Estimates, from a fitted model

For each compound: ML-estimated polycrystalline Young's modulus [GPa]; ML-estimated coefficient of thermal conductivity [W/m·K]; ML-estimated point of fusion [K]; ML-estimated modulus of rigidity [gigapascals]
Fm-3m Ti<sub>0.9</sub>V<sub>0.1</sub>N: 446 30.3 2830 183
C2/m Er<sub>0.667</sub>Yb<sub>0.6003</sub>Mn<sub>0.0667</sub>Lu<sub>0.667</sub>Si<sub>2</sub>O<sub>7</sub>: 188 4.54 2127 67
Mg<sub>0.97</sub>Ga<sub>1.39</sub>Au<sub>0.59</sub>O<sub>4</sub>: 185 4.51 1594 70
BaCaTi0.4Si0.6O4: 128 1.41 1850 50.0
P-3m1 Rh<sub>1.22</sub>Se<sub>0.04</sub>Te<sub>1.96</sub>: 89 11.3 1338 33.3
ZnBe<sub>12</sub>: 281 94 1567 129
TmCuS<sub>2</sub>O<sub>8</sub>: 84 2.27 1108 33.1
Nd<sub>0.84</sub>Tm<sub>0.16</sub>: 44.9 9.9 1248 17.4
V<sub>11</sub>W<sub>6</sub>: 166 48.8 2445 64
TiNiP: 258 8.3 1850 99
Mn2.24Rh0.76: 196 18.2 1601 77
HfNb4CN4: 426 26.0 2857 173
Cr<sub>5</sub>Cl<sub>6</sub>: 36.3 1.58 891 13.8
CrCoCu: 208 26.7 1363 80
YCo<sub>3.2</sub>Cu<sub>0.8</sub>B: 205 20.7 1538 76
NbNiSb: 157 7.7 1601 59
FeSi<sub>3</sub>Rh<sub>6</sub>: 230 6.8 1660 85
Mn0.3V0.7: 186 27.5 1792 71
Ti<sub>6</sub>AlSiN<sub>4</sub>: 312 7.3 2358 127
Hf<sub>0.42</sub>Ti<sub>0.58</sub>O<sub>2</sub>: 237 3.48 2184 91
CoPHO<sub>4</sub>: 99 3.11 1028 40.0
Ti<sub>2</sub>B<sub>9</sub>P<sub>8</sub>N: 270 19.4 1818 112
Ho<sub>2</sub>MoSi<sub>4</sub>: 205 8.6 1898 83
MgSe2Sb2S2: 36.6 1.12 898 14.6